Machine-learning estimates, not calculations

Fm-3m SrF2(110) on I-42d CuAlTe2(110)
functional: ML-estimated r2SCAN+rVV10
ideal work of separation (W_sep): 0.79 J m-2

Mg3P2(110) (Ia-3) covered by Sr2TiO4(110) (I4/mmm)
functional: ML-estimated r2SCAN+rVV10
ideal work of separation (W_sep): 1.27 J m-2

Fm-3m Ni(100) on Pnma Ni2Si(100)
functional: ML-estimated r2SCAN+rVV10
ideal work of separation (W_sep): 4.32 J m-2

Co2MnSn(110) (Fm-3m) covered by HfW2(110) (Fd-3m)
functional: ML-estimated r2SCAN+rVV10
ideal work of separation (W_sep): 4.37 J m-2

Ti5Si3(0001) (P63/mcm) covered by WC(11-20) (P-6m2)
functional: ML-estimated r2SCAN+rVV10
ideal work of separation (W_sep): 4.29 J m-2

BaSnF6(10-10) (R-3) covered by ZrO2(100) (Pca21)
functional: ML-estimated r2SCAN+rVV10
ideal work of separation (W_sep): 1.42 J m-2

RbHoO2(10-14) (R-3m) covered by LiPb(01-12) (R-3m)
functional: ML-estimated r2SCAN+rVV10
remark: this method failed a lab check: work of separation
ideal work of separation (W_sep): 0.72 J m-2

RuS2(100) (Pa-3) covered by Rb2HgO2(001) (I4/mmm)
functional: ML-estimated r2SCAN+rVV10
ideal work of separation (W_sep): 0.31 J m-2

Ce(001) on OsB2(210) (ruthenium diboride structure)
functional: ML-estimated r2SCAN+rVV10
remark: this method has passed no lab check, and failed one on pairs that react
separation work: 3.8 J m-2

P63/mmc Tm(10-10) on Pm-3m Ni3Ge(100)
functional: ML-estimated r2SCAN+rVV10
ideal work of separation (W_sep): 4.29 J m-2

ZrO2(111) (Fm-3m) covered by LaOS(201) (Cmce)
functional: ML-estimated r2SCAN+rVV10
ideal work of separation (W_sep): 1.07 J m-2

Cu2CdGeTe4(110) (I-42m) covered by NbPd3(101) (I4/mmm)
functional: ML-estimated r2SCAN+rVV10
remark: this method failed a lab check: work of separation
ideal work of separation (W_sep): 3.11 J m-2

CaZn2P2(0001) (P-3m1) covered by Mg(10-10) (P63/mmc)
functional: ML-estimated r2SCAN+rVV10
remark: this method failed a lab check: work of separation
ideal work of separation (W_sep): 0.96 J m-2

rutile-structured TiO2(100)–Al(111) interface
functional: ML-estimated r2SCAN+rVV10
remark: this method failed a lab check: a work of adhesion's change between two substrates
separation work: 1.23 J m-2

SmRh(110) (Pm-3m) covered by Ta2Se3(10-1) (P21/m)
functional: ML-estimated r2SCAN+rVV10
ideal work of separation (W_sep): 1.6 J m-2

Ta(110) (Im-3m) covered by Co(100) (Fm-3m)
functional: ML-estimated r2SCAN+rVV10
ideal work of separation (W_sep): 5.03 J m-2

PbWO4(101)–Rh(111) interface
functional: ML-estimated r2SCAN+rVV10
remark: this method failed a lab check: a work of adhesion's change between two substrates
separation work: 0.83 J m-2

ZnTiO3(0001) (R-3) covered by Ti2AlN(0001) (P63/mmc)
functional: ML-estimated r2SCAN+rVV10
remark: this method failed a lab check: work of separation
ideal work of separation (W_sep): 3 J m-2

Pd13Te3(100) (Fd-3m) covered by In(001) (I4/mmm)
functional: ML-estimated r2SCAN+rVV10
ideal work of separation (W_sep): 2.92 J m-2

Be(0001) (P63/mmc) covered by RhSi(111) (P213)
functional: ML-estimated r2SCAN+rVV10
ideal work of separation (W_sep): 3.74 J m-2

HfO2(110) (Pca21) covered by SrTl(110) (Pm-3m)
functional: ML-estimated r2SCAN+rVV10
remark: this method failed a lab check: work of separation
ideal work of separation (W_sep): 1.44 J m-2

MnF2(110) (P42/mnm) covered by SrZrO3(110) (Pm-3m)
functional: ML-estimated r2SCAN+rVV10
ideal work of separation (W_sep): 1.36 J m-2

Cu3Ge(001) (Pmmn) covered by Hf3Ge2(111) (P4/mbm)
functional: ML-estimated r2SCAN+rVV10
ideal work of separation (W_sep): 3.21 J m-2

MoSe2(0001) (P63/mmc) covered by Pt(110) (Fm-3m)
functional: ML-estimated r2SCAN+rVV10
remark: this method failed a lab check: work of separation
ideal work of separation (W_sep): 1.61 J m-2

NaCl(100) (Fm-3m) covered by NbIr3(111) (Pm-3m)
functional: ML-estimated r2SCAN+rVV10
remark: this method failed a lab check: work of separation
ideal work of separation (W_sep): 0.47 J m-2

Ba5Ta4O15(0001) (P-3m1) covered by CsCuO(110) (Cmcm)
functional: ML-estimated r2SCAN+rVV10
ideal work of separation (W_sep): 0.62 J m-2

NdCd(111) (Pm-3m) covered by ScPt(110) (Pm-3m)
functional: ML-estimated r2SCAN+rVV10
ideal work of separation (W_sep): 2.13 J m-2

PbTi3O7(001) (P21/m) covered by NaYS2(0001) (R-3m)
functional: ML-estimated r2SCAN+rVV10
ideal work of separation (W_sep): 1.02 J m-2

Cu3Au(100) (Pm-3m) covered by PtSi(100) (Pnma)
functional: ML-estimated r2SCAN+rVV10
ideal work of separation (W_sep): 3.35 J m-2

MoO2(001) (P42/mnm) covered by Ta2Ni(101) (I4/mcm)
functional: ML-estimated r2SCAN+rVV10
ideal work of separation (W_sep): 3.88 J m-2

ZrMo2(100) (Fd-3m) covered by InBi(001) (P4/nmm)
functional: ML-estimated r2SCAN+rVV10
ideal work of separation (W_sep): 2.51 J m-2

CoPt(001) (P4/mmm) covered by TaN(10-11) (P-62m)
functional: ML-estimated r2SCAN+rVV10
ideal work of separation (W_sep): 3.88 J m-2